Q: What does ML-r²SCAN+rVV10 give for SrY<sub>2</sub>O<sub>4</sub>(001) covered by RbTbS<sub>2</sub>(10-14)?
A: The interfacial dipole energy is 0.13 eV.

Q: What does ML-r²SCAN+rVV10 give for cubic GaN(111)A covered by Th<sub>3</sub>N<sub>4</sub>(0001)?
A: The interfacial dipole energy is -1.25 eV.

Q: What does ML-r²SCAN+rVV10 give for BAs(100) covered by Sn(100)?
A: The interfacial dipole energy is -1.25 eV.

Q: What does ML-r²SCAN+rVV10 give for PbSe(100) covered by CoPt(101)?
A: The interfacial dipole energy is 1.08 eV.

Task: estimate the ML-r²SCAN+rVV10 result for rhombohedral LiCoO2(10-14) on an orthorhombic RuAs2(010) substrate.
Answer: interfacial dipole energy -0.58 eV

Q: What does ML-r²SCAN+rVV10 give for Pmmn TaNi3(001) on P21/c Ca3WO6(10-1)?
A: The interfacial dipole energy is 1.38 eV.

Q: What does ML-r²SCAN+rVV10 give for BP(110) covered by KCl(100)?
A: The interfacial dipole energy is -0.31 eV.

Task: estimate the ML-r²SCAN+rVV10 result for LaSeF(0001) covered by LiF(100).
Answer: interfacial dipole energy -0.79 eV

Q: What does ML-r²SCAN+rVV10 give for ZrS<sub>2</sub>(0001) covered by CaZn<sub>2</sub>As<sub>2</sub>(0001)?
A: The interfacial dipole energy is -0.79 eV.

Task: estimate the ML-r²SCAN+rVV10 result for BaZrO<sub>3</sub>(110) covered by ScAlO<sub>3</sub>(100).
Answer: interfacial dipole energy 0.68 eV

Q: What does ML-r²SCAN+rVV10 give for Pnma LaLuO3(100) on Ia-3 Sc2O3(110)?
A: The interfacial dipole energy is 0.30 eV.

Q: What does ML-r²SCAN+rVV10 give for RuGa<sub>2</sub>(001) covered by CeO<sub>2</sub>(111)?
A: The interfacial dipole energy is -0.01 eV.

Task: estimate the ML-r²SCAN+rVV10 result for Si<sub>2</sub>N<sub>2</sub>O(010) covered by As<sub>2</sub>Te<sub>3</sub>(001).
Answer: interfacial dipole energy -1.04 eV

Q: What does ML-r²SCAN+rVV10 give for orthorhombic SrZrO<sub>3</sub>(001) covered by MgAs<sub>4</sub>(100), lattice match 2?
A: The interfacial dipole energy is 0.88 eV.

Q: What does ML-r²SCAN+rVV10 give for AlWO<sub>4</sub>(20-1) covered by Sr<sub>3</sub>P<sub>2</sub>O<sub>8</sub>(0001)?
A: The interfacial dipole energy is -1.17 eV.

Q: What does ML-r²SCAN+rVV10 give for AgAlO<sub>2</sub>(10-10) covered by PtCoO<sub>2</sub>(0001)?
A: The interfacial dipole energy is 0.54 eV.

Task: estimate the ML-r²SCAN+rVV10 result for Pm-3m NbRh3(111) on P63mc PbI2(0001) [4H polytype].
Answer: interfacial dipole energy 0.77 eV

Task: estimate the ML-r²SCAN+rVV10 result for CdP<sub>2</sub>(100) covered by SrTiO<sub>3</sub>(100).
Answer: interfacial dipole energy -0.16 eV

Task: estimate the ML-r²SCAN+rVV10 result for PbSe(100) covered by Pt<sub>2</sub>Si(112).
Answer: interfacial dipole energy 1.17 eV

Q: What does ML-r²SCAN+rVV10 give for Fm-3m K2O(110) on C2/m Ca3V2O8(100)?
A: The interfacial dipole energy is -1.54 eV.

Task: estimate the ML-r²SCAN+rVV10 result for Cmcm InBr(110) on P-31m Li2ZrF6(10-10).
Answer: interfacial dipole energy 0.24 eV

Task: estimate the ML-r²SCAN+rVV10 result for LaOCl(001) covered by K<sub>2</sub>O(111).
Answer: interfacial dipole energy -0.96 eV

Task: estimate the ML-r²SCAN+rVV10 result for CaSe(100) covered by YScO<sub>3</sub>(001).
Answer: interfacial dipole energy 0.07 eV

Task: estimate the ML-r²SCAN+rVV10 result for I-42d CdSnP2(110) on R3m InSe(0001).
Answer: interfacial dipole energy 0.09 eV